Ca₁₂SmSi₁₁NiPd₁₂ is characterized by an ML-estimated melting point T_m of 1474 K.